These calculated values have been blurred a little, so none is exact.

As for C in place of Ge or Si at the interface of Si0.5Ge0.5 on Si(001) (1.69×10¹⁴ per cm²) (remark: the alloy is an ordered stand-in), the partition energy (inside Si0.5Ge0.5 less inside Si) with approximate HSE06 comes out at 0.2 eV.
As for H as an interstitial at the interface of Si0.75Ge0.25 on Si(001) (1.69×10¹⁴ per cm²) (remark: the alloy is an ordered stand-in), the partition energy (inside Si0.75Ge0.25 less inside Si) with approximate HSE06 comes out at 0.0 eV.
Approximate r2SCAN puts the partition energy (inside AlAs less inside GaAs) for interfacial As-site C in the AlAs/GaAs(001) heterostructure (1.56×10¹⁴ per cm²) at about -0.17 eV.
Modelling the Si0.5Ge0.5/Ge(001) heterojunction with Cl incorporated interstitially at the interface (1.55×10¹⁴ per cm²) (remark: the alloy is an ordered stand-in) with approximate r2SCAN, one finds that the partition energy (inside Si0.5Ge0.5 less inside Ge) is -0.2 eV.
Result for the copper interstitial at the interface between In0.5Ga0.5P and the GaAs(001) substrate (1.56×10¹⁴ per cm²), approximate r2SCAN level, partition energy (inside In0.5Ga0.5P less inside GaAs): -0.25 eV.
Approximate r2SCAN predicts the partition energy (inside AlAs less inside GaAs) for O in place of As at the interface of AlAs on GaAs(001) (1.56×10¹⁴ per cm²) (remark: a nearly equal site gives another shift) to be -0.96 eV.
Estimated partition energy (inside In0.25Ga0.75As less inside GaAs) for interfacial As-site S in the In0.25Ga0.75As/GaAs(001) heterostructure (1.56×10¹⁴ per cm²) (approximate r2SCAN): -0.20 eV.
Evaluating the partition energy (inside Al0.5Ga0.5As less inside GaAs) for cadmium sitting on aluminum or gallium sites where the Al0.5Ga0.5As layer meets the underlying GaAs(001) (1.56×10¹⁴ per cm²) with approximate HSE06 gives 0.02 eV.
Evaluating the partition energy (inside Si less inside Si0.75Ge0.25) for Al in place of Ge or Si at the interface of Si on Si0.75Ge0.25(001) (1.66×10¹⁴ per cm²) (remark: the alloy is an ordered stand-in) with approximate r2SCAN gives 0.08 eV.
Approximate r2SCAN predicts the partition energy (inside In0.5Ga0.5P less inside GaAs) for boron sitting on gallium or indium sites where the In0.5Ga0.5P layer meets the underlying GaAs(001) (1.56×10¹⁴ per cm²) to be -0.02 eV.
Note on nitrogen sitting on arsenic or phosphorus sites where the In0.5Ga0.5P layer meets the underlying GaAs(001) (1.56×10¹⁴ per cm²): partition energy (inside In0.5Ga0.5P less inside GaAs) with approximate r2SCAN is -0.18 eV.
The approximate r2SCAN value of the partition energy (inside Si less inside Si0.75Ge0.25) for substitutional Be on Ge or Si sites at the Si/Si0.75Ge0.25(001) heterointerface (1.66×10¹⁴ per cm²) (remark: the alloy is an ordered stand-in) is about 0.3 eV.
System: substitutional Tl on Ge or Si sites at the Si/Si0.75Ge0.25(001) heterointerface (1.66×10¹⁴ per cm²) (remark: the alloy is an ordered stand-in); functional: approximate HSE06; partition energy (inside Si less inside Si0.75Ge0.25): about 0.1 eV.
Question: For the Si0.75Ge0.25/Si(110) heterojunction with O incorporated interstitially at the interface (1.19×10¹⁴ per cm²) (remark: the alloy is an ordered stand-in), what is the partition energy (inside Si0.75Ge0.25 less inside Si) in approximate HSE06? Answer: about -0.1 eV.
With the approximate r2SCAN functional, the partition energy (inside In0.5Al0.5As less inside In0.5Ga0.5As) for interfacial As-site O in the In0.5Al0.5As/In0.5Ga0.5As(001) heterostructure (1.44×10¹⁴ per cm²) works out to about -1.03 eV.
As for an interfacial Al_Ge or Al_Si defect in the Ge/Si(110) heterostructure (1.59×10¹⁴ per cm²), the partition energy (inside Ge less inside Si) with approximate HSE06 comes out at about -0.59 eV.
Density functional theory with approximate HSE06 puts the partition energy (inside Si0.5Ge0.5 less inside Si) for a substitutional As impurity (Ge or Si site) at the Si0.5Ge0.5-on-Si(110) interface (1.19×10¹⁴ per cm²) (remark: the alloy is an ordered stand-in) at about -0.12 eV.
According to approximate HSE06, the partition energy (inside Ge less inside Si0.25Ge0.75) for Zn_Ge or Zn_Si at the Ge/Si0.25Ge0.75(001) heterointerface (1.59×10¹⁴ per cm²) (remark: the alloy is an ordered stand-in) equals -0.23 eV.
